Machine-learning estimates, not calculations

crystal	method	remark	W_sep [J m-2]
rhombohedral RbTbS2(0001) with an orthorhombic TiSi(210) overlayer	ML-estimated r2SCAN+rVV10	this method failed a lab check: work of separation	0.29
CuAu(101) coating on zabuyelite-type Li2CO3(001)	ML-estimated r2SCAN+rVV10	this method failed a lab check: a work of adhesion's change between two substrates	0.49
cubic BaSe(100) with a cubic TbAs(100) overlayer	ML-estimated r2SCAN+rVV10	this method failed a lab check: work of separation	0.61
Ag(001) coating on Mn5Si3-type Ti5Si3(10−10)	ML-estimated r2SCAN+rVV10	this method has passed no lab check, and failed one on pairs that react	2.46
monoclinic TaAs2(20-1) with a cubic ThSe(100) overlayer	ML-estimated r2SCAN+rVV10	-	2.01
rhombohedral Fe2O3(01-12) with a cubic NiSi2(110) overlayer	ML-estimated r2SCAN+rVV10	this method failed a lab check: work of separation	1.34
Pnma TiSi(110) on Cmcm ZrGe2(001)	ML-estimated r2SCAN+rVV10	-	2.08
I4/mcm Mo2B(001) on I-42m Cu2ZnGeS4(001)	ML-estimated r2SCAN+rVV10	this method failed a lab check: work of separation	2.73
hexagonal InGaO3(11-20) with a monoclinic ZrTe3(001) overlayer	ML-estimated r2SCAN+rVV10	this method failed a lab check: work of separation	0.42
cubic RbI(100) with a hexagonal LaSeF(10-10) overlayer	ML-estimated r2SCAN+rVV10	-	0.22
Pm-3m LaAlO3(100) on Cmcm La3TaO7(100)	ML-estimated r2SCAN+rVV10	-	2.47
R-3m YOF(0001) on Fm-3m CsH(100)	ML-estimated r2SCAN+rVV10	-	0.24
Cd(0001) coating on ruthenium diboride-type RuB2(110)	ML-estimated r2SCAN+rVV10	this method has passed no lab check, and failed one on pairs that react	1.89
hexagonal MgB2(10-11) with a cubic ZrW2(110) overlayer	ML-estimated r2SCAN+rVV10	-	4.09
I4/mmm K2HgO2(001) on I41/a CaZnF4(001)	ML-estimated r2SCAN+rVV10	-	0.44
HfO2(011) [Pbca] with an orthorhombic Cu3Al(100) overlayer	ML-estimated r2SCAN+rVV10	this method failed a lab check: work of separation	1.36
P63/mmc Pt2B(10-10) on Cmc21 Ge2ON2(100)	ML-estimated r2SCAN+rVV10	this method failed a lab check: work of separation	2.76
monoclinic Ni3Sn4(001) with a cubic ScNi2(111) overlayer	ML-estimated r2SCAN+rVV10	-	2.98
cubic PbTe(100) with a trigonal Er2O2Se(0001) overlayer	ML-estimated r2SCAN+rVV10	-	0.51
tetragonal Nb5Se4(100) with a cubic Ni3Si(110) overlayer	ML-estimated r2SCAN+rVV10	-	2.34
hexagonal Pm(0001) with a trigonal PtSe2(0001) overlayer	ML-estimated r2SCAN+rVV10	-	2.6
Os(0001) on MoSi2(101) (molybdenum disilicide structure)	ML-estimated r2SCAN+rVV10	this method has passed no lab check, and failed one on pairs that react	4.75
P63/mmc Zr(10-11) on P42/mnm ZnF2(101)	ML-estimated r2SCAN+rVV10	this method failed a lab check: work of separation	3.08
R-3c Ni3C(01-12) on I4/mmm NbPd3(101)	ML-estimated r2SCAN+rVV10	-	5.25
Hf(0001) on Li2O(110) (antifluorite structure)	ML-estimated r2SCAN+rVV10	this method failed a lab check: a work of adhesion's change between two substrates	1.63
orthorhombic YScO3(001) with a cubic FeCo(110) overlayer	ML-estimated r2SCAN+rVV10	this method failed a lab check: work of separation	1.79
cubic SrTe(100) with a hexagonal NbB2(10-11) overlayer	ML-estimated r2SCAN+rVV10	this method failed a lab check: work of separation	0.83
rhombohedral PtCoO2(01-12) with an orthorhombic SrSn(010) overlayer	ML-estimated r2SCAN+rVV10	-	1.49
cubic PrCd(110) with a hexagonal MoN(10-11) overlayer	ML-estimated r2SCAN+rVV10	-	2.75
trigonal AgScSe2(10-10) with a monoclinic As2Te3(100) overlayer	ML-estimated r2SCAN+rVV10	-	0.35
rhombohedral CaSnF6(01-12) with a tetragonal CuInSe2(103) overlayer	ML-estimated r2SCAN+rVV10	-	0.44
cubic BeS(110) with a trigonal CaCd2Sb2(01-11) overlayer	ML-estimated r2SCAN+rVV10	-	0.25